Crystal; Symmetry; Functional; DFT (RPBE) adsorption energy for S* [eV]
In₂Ni₄Cu(001) slab; P4₂/mnm; ML-RPBE; -1.22